These calculated values have been blurred a little, so none is exact

- AlN (aluminum nitride), beryllium–sulfur complex (Be_{Al}–S_{N}): approximate hybrid DFT (HSE06) binding energy (Be_{Al}^{-1} + S_{N}^{+1} → (Be_{Al}-S_{N})^{0}, positive if bound) 1.33 eV
- low quartz (silica), carbon–hafnium complex (C_{O}–Hf_{Si}): approximate hybrid DFT (HSE06) (remark: C_O–Hf_Si(+2) may not be converged; the host may rearrange around C_O–Hf_Si(+2)) binding energy (C_{O}^{+2} + Hf_{Si}^{0} → (C_{O}-Hf_{Si})^{+2}, positive if bound) 1.2 eV
- Si (silicon), boron–sodium complex (B_{Si}–Na_{i}): approximate hybrid DFT (HSE06) binding energy (E_F at midgap, positive if bound) 0.3 eV
- 4H-SiC in P63mc, B on C's site next to Sc on Si's site: approximate hybrid DFT (HSE06) (remark: B_C–Sc_Si(+3) can rearrange into a lower defect; B_C–Sc_Si(+3) has rearranged away from the named sites; B_C–Sc_Si can rearrange into a lower defect) binding energy (B_{C}^{+1} + Sc_{Si}^{0} + 2 h⁺ → (B_{C}-Sc_{Si})^{+3}, positive if bound) 1.83 eV
- InGaZnO4 (IGZO) in P2/m, hafnium–zinc complex (Hf_{In}–Zn_{Ga}), chemically ordered alloy: approximate hybrid DFT (HSE06) binding energy (Hf_{In}^{+1} + Zn_{Ga}^{0} → (Hf_{In}-Zn_{Ga})^{+1}, positive if bound) 0.25 eV
- diamond (carbon), magnesium–tin complex (Mg_{C}–Sn_{C}): approximate hybrid DFT (HSE06) binding energy (neutral defects, positive if bound) 5 eV
- diamond-cubic Ge in Fd-3m, Bi on Ge's site next to a vacancy of Ge: approximate hybrid DFT (HSE06) binding energy (Bi_{Ge}^{+1} + V_{Ge}^{-3} → (Bi_{Ge}-V_{Ge})^{-2}, positive if bound) 1.8 eV
- beta-gallium oxide in C2/m, iron–magnesium complex (Fe_{Ga}–Mg_{Ga}): approximate hybrid DFT (HSE06) binding energy (Fe_{Ga}^{0} + Mg_{Ga}^{0} → (Fe_{Ga}-Mg_{Ga})^{0}, positive if bound) 0.55 eV
- rhombohedral LaAlO3 in R-3c, N on O's site next to a vacancy of O: approximate hybrid DFT (HSE06) binding energy (N_{O}^{-1} + V_{O}^{+2} → (N_{O}-V_{O})^{+1}, positive if bound) 1.22 eV
- HfZrO4 (HZO) in Pc, lanthanum–yttrium complex (La_{Hf}–Y_{Hf}), chemically ordered alloy: approximate hybrid DFT (HSE06) (remark: the host may rearrange around La_Hf–Y_Hf(+2); the host may rearrange around La_Hf(+1); the host may rearrange around Y_Hf(+1)) binding energy (La_{Hf}^{+1} + Y_{Hf}^{+1} → (La_{Hf}-Y_{Hf})^{+2}, positive if bound) 0.54 eV
- GaAs (gallium arsenide), indium–silicon complex (In_{Ga}–Si_{As}): approximate hybrid DFT (HSE06) (remark: In_Ga–Si_As(0) may not be converged) binding energy (In_{Ga}^{0} + Si_{As}^{-1} + h⁺ → (In_{Ga}-Si_{As})^{0}, positive if bound) 0.31 eV
- GaN (gallium nitride), arsenic–manganese complex (As_{N}–Mn_{Ga}): approximate hybrid DFT (HSE06) binding energy (As_{N}^{0} + Mn_{Ga}^{+2} → (As_{N}-Mn_{Ga})^{+2}, positive if bound) 1.13 eV